Surrogate-model predictions

estimated HSE06 gives a Hf–Cu defect pair (Hf_Al–Cu_i) in theta-Al2O3 a binding energy (positive if they attract) (Hf_Al(+1) + Cu_i(+1) → Hf_Al–Cu_i(+2)) of -0.29 eV. estimated HSE06 gives an As–Zn defect pair (As_C–Zn_C) in zinc blende SiC (remark: shallow levels aren't counted) a transition level above valence band (+2/+1) of 0.29 eV. ML-estimated HSE06 predicts that an Ag–Ge defect pair (Ag_In–Ge_In) in InGaZnO4 [P2/m, No. 10] (an ordered alloy) has a binding energy (positive if they attract) (Ag_In(-2) + Ge_In(+1) → Ag_In–Ge_In(-1)) of 0.82 eV. surrogate HSE06 gives Al on Si's site next to interstitial Na in diamond cubic Si [Fd-3m] a binding energy (positive if they attract) (Al_Si(-1) + Na_i(+1) → Al_Si–Na_i(0)) of 0.57 eV. ML-HSE06 gives a Ta–W defect pair (Ta_Hf–W_Hf) in m-HfO2 a binding energy (positive if they attract) (Fermi level at mid-gap) of -0.12 eV. ML-HSE06 predicts that Ba on Ga's site next to Y on Ga's site in wurtzite GaN [P63mc] has a binding energy (positive if they attract) (Ba_Ga(0) + Y_Ga(0) → Ba_Ga–Y_Ga(0)) of 0.12 eV. ML-estimated HSE06 gives an Al–Cr defect pair (Al_Zr–Cr_i) in monoclinic ZrO2 a binding energy (positive if they attract) (Al_Zr(-1) + Cr_i(-1) → Al_Zr–Cr_i(-2)) of 0.36 eV. ML-predicted HSE06 gives a Cu–Ga defect pair (Cu_Ti–Ga_Ti) in rutile (TiO2) a binding energy (positive if they attract) (between neutral defects) of 0.56 eV.